Surrogate-model predictions for possibly hypothetical materials:

Task: estimate the ML-r2SCAN+rVV10 result for Cd9As2PI6BrCl2 (Pm, #6).
Answer: cohesive energy of the solid 2.2 eV per atom

Task: estimate the ML-r2SCAN+rVV10 result for Y4SiGeTeSe2 (P4mm, #99).
Answer: elastic stiffness C33 127 GPa

Task: estimate the ML-DFT-r2SCAN result for Zn6VNbSe8 (F-43m, #216) (T/K = 300).
Answer: median lifetime of heat-carrying phonons 38 ps

Task: estimate the ML-DFT-r2SCAN result for Y3Rh2Au (P4/mmm, #123).
Answer: interband contribution to ε_2 at 0.75 eV 37

Q: What does ML-r2SCAN+rVV10 with HSE06 band edges give for AgBr (100) deposited on InGaP2 (100) [zincblende (110)]?
A: The conduction band offset (AgBr relative to InGaP2) is -0.5 eV.

Q: What does ML-DFT-HSE06 give for potassium octahydrotriborate (Pmn21, #31)?
A: The electronic polarizability volume is 9 Å³ per formula unit.

Q: What does ML-r2SCAN+U give for NbPO4 (Pnma, #62)?
A: The electron effective mass along [001] is 4 m_e.

Q: What does ML-r2SCAN+rVV10 shifted to the HSE06 gap give for Mg2I3Br (C2/m, #12)?
A: The Abbe value is 27.

Q: What does ML-DFT-r2SCAN give for Y6Ru2Ga (Immm)?
A: The solar absorptance at zero transmittance is 42 %.

Task: estimate the ML-DFT-r2SCAN result for LaNi9Si4 (I4/mcm, #140).
Answer: interband contribution to ε_2 at 1 eV 37

Task: estimate the ML-DFT-HSE06 result for Gd3Y3Bi2O6 (R-3).
Answer: estimated lowest direct bandgap including spin-orbit interaction 0.7 eV

Q: What does ML-DFT-r2SCAN give for SrNi2AlSe4 (I-42m, #121)?
A: The ρλ along the most favorable axis is 78 ×10⁻¹⁶ Ω m².

Task: estimate the ML-r2SCAN+rVV10 result for ZrS3 (001)/AlN (0001)A, lattice match 2.
Answer: interfacial dipole 1.0 eV

Q: What does ML-r2SCAN+rVV10 with HSE06 band edges give for Se vacancy in K2Se3 (Cmc21) (in the growth that favours it most) (remark: further charges may be stable)?
A: The ΔE_f(q = +1) with the Fermi energy at the VBM is 0.4 eV.

Q: What does ML-DFT-r2SCAN give for Cu2SnGeN4 (Pc, #7)?
A: The m*_pol (electron) is 0.32 m_e.

Q: What does ML-DFT-r2SCAN give for NiAl31O48 (P1, #1) (T/K = 300)?
A: The lattice thermal conductivity is 15 W/m-K.

Q: What does ML-DFT-r2SCAN give for NaAuSe2S3 (P21, #4)?
A: The hole effective mass along the c axis is 1.4 m_e.

Q: What does ML-r2SCAN+rVV10 shifted to the HSE06 gap give for Ba3V2Se7 (P63, #173)?
A: The birefringence value (Δn) at λ = 589 nm is 0.5.

Task: estimate the ML-OFR2 result for FeAlGa2 (P4/mmm, #123).
Answer: μ_0M_s 0.01 T

Task: estimate the ML-r2SCAN+U result for Cu3Mg2TaO6 (P63/mcm, #193).
Answer: estimated energy gap including spin-orbit interaction 2.3 eV

Q: What does ML-DFT-r2SCAN give for Ba3CoPb2O9 (P21/m, #11)?
A: The bulk modulus (K) is 105 GPa.

Task: estimate the ML-r2SCAN+rVV10 result for Ba2SrGa2Sb4 (C2/m, #12).
Answer: ZPE 19 meV/atom

Q: What does ML-DFT-r2SCAN give for CsZn4P3 (P4/mmm, #123) (T/K = 300)?
A: The ρc_v is 1.8 MJ/(m³ K).

Task: estimate the ML-DFT-r2SCAN result for Ta12VO33 (C2, #5).
Answer: Fermi velocity v_F (rms) 1.2 ×10⁵ m/s